Surrogate-model predictions

Calculations on phosphorus replacing an oxygen atom beside indium substituting for zinc in wurtzite ZnO in P63mc with surrogate HSE06 yield a Fermi-level-dependent binding energy at the conduction band's bottom of 0.8 eV.